README: all listed values are machine-learned estimates of what the stated method would give and should not be cited as calculations or measurements. Some random noise has been added.

The ML-HSE06 number for the binding energy (cost of moving the two defects far apart, all species neutral) of the Li interstitial in the first coordination shell of an extra Fe atom between lattice sites in germanium is 0.9 eV.
Evaluating the neutral binding energy (referenced to the two isolated neutral defects, positive if pairing is favoured) for the nearest-neighbour pair of interstitial Ni and a single Re atom replacing Ge in SiGe with ML-HSE06 gives 1.7 eV.
[ML-r2SCAN+rVV10] The relaxed interfacial work of separation for the La(001)/B-ended TiB2(0001) (aluminium diboride structure) stack with S at 1.29 monolayer coverage between the layers (remark: this method has passed no lab check, and failed one on pairs that react) is about 2.1 J/m2.
For a system consisting of a cluster of one Sn and one Si substituted next to a vacancy in Ge, the ML-HSE06 total binding energy (fully separated minus clustered, neutral charge states throughout) is 1.44 eV.
The ML-HSE06 pair stabilization energy (energy saved by combining two neutral defects into a neutral complex) for Zn on the Si sublattice adjacent to the Re_Si substitutional defect in SiGe, ordered as zinc blende (the real alloy is random) is 0.4 eV.
The ML-HSE06 number for the binding energy (separated minus paired, all defects neutral) of a pair of adjacent defects in wurtzite GaN comprising a single Sc interstitial and a single Bi atom replacing N is 0.34 eV.
